Surrogate-model predictions

{"formula": "CaF2", "sg": "Fm-3m", "case": "I on F's site next to Si on Ca's site", "xc": "ML-HSE06", "remark": "shallow levels aren't counted", "ε(-2/-3) referenced to the valence band edge [eV]": 9.19}
{"formula": "bixbyite Sc2O3", "case": "B on the Sc sublattice and interstitial Mn on neighbouring sites", "xc": "ML-HSE06", "pair binding energy at total charge +4 [eV]": 1.77}
{"formula": "θ-Al2O3", "sg": "C2/m", "case": "single Mg atom replacing Al with substitutional Zr on the Al site as its nearest neighbour", "xc": "surrogate HSE06", "fixed-charge binding energy (q = -2) [eV]": -0.28}
{"formula": "4H-SiC", "case": "first-neighbour pair formed by the Mg_C substitutional defect and the Al_Si substitutional defect", "xc": "ML-predicted HSE06", "binding energy at E_F = mid-gap [eV]": 0.34}
{"formula": "zinc-blende GaAs", "sg": "F-43m", "case": "complex of the Te-on-As substitution and one Co atom in an interstitial position at nearest-neighbour separation", "xc": "surrogate HSE06", "remark": "shallow levels aren't counted", "+2/0 charge-state transition energy above the VBM [eV]": 1.28}
{"formula": "silicon", "case": "extra, interstitial silicon atom beside an extra, interstitial iron atom", "xc": "surrogate HSE06", "binding energy when E_F lies at the conduction band's bottom [eV]": 1.55}
{"formula": "Si3N4", "case": "Mn interstitial [+1], β-phase", "xc": "ML-predicted HSE06", "migration barrier [eV]": 0.19}
{"formula": "tetragonal SnO", "case": "complex of substitutional O on the Sn sublattice and S replacing an O atom", "xc": "ML-HSE06", "E_B (neutral) [eV]": 0.96}
{"formula": "anatase TiO2", "case": "Sn on the Ti site paired with a vacant O site", "xc": "estimated HSE06", "binding energy (positive if they attract) (Sn_Ti(0) + v_O(+2) → Sn_Ti–v_O(+2)) [eV]": 0.06}
{"formula": "alpha-quartz SiO2", "case": "Si on O's site next to interstitial Na", "xc": "ML-HSE06", "remark": "shallow levels aren't counted", "transition level below conduction band (+1/0) [eV]": 3.98}
{"formula": "wurtzite AlN", "case": "Mn-on-Al substitution as a nearest neighbour of a single Cl interstitial", "xc": "surrogate HSE06", "binding energy (attraction positive) for Mn_Al(-1) + Cl_i(0) → Mn_Al–Cl_i(-1) [eV]": 0.93}
{"formula": "SiGe, ordered as zinc blende (the real alloy is random)", "case": "one F atom in place of a host Ge atom next to substitutional B on the Ge site", "xc": "surrogate HSE06", "binding energy of the +1 complex [eV]": 0.6}
{"formula": "periclase (MgO)", "case": "O_Mg-Ti_Mg pair", "xc": "surrogate HSE06", "binding energy (positive if they attract) (O_Mg(-1) + Ti_Mg(+1) → O_Mg–Ti_Mg(0)) [eV]": 1.86}
{"formula": "monoclinic HfO2", "case": "single As atom replacing O and one Na atom in place of a host Hf atom side by side", "xc": "estimated HSE06", "remark": "shallow levels aren't counted", "transition level above valence band (+4/+2) [eV]": 1.85}
{"formula": "monoclinic ZrO2", "sg": "P21/c", "case": "complex of Sr occupying one Zr site and Ba at a site normally held by Zr at nearest-neighbour separation", "xc": "estimated HSE06", "binding energy when E_F lies at the conduction band's bottom [eV]": -0.33}
{"formula": "Hf0.5Zr0.5O2 in hafnia's polar orthorhombic form, with Hf and Zr in alternate (001) planes", "case": "Cr interstitial beside Al on the Hf site", "xc": "ML-predicted HSE06", "remark": "shallow levels aren't counted", "transition level for +2/+1 relative to the VBM [eV]": 2.58}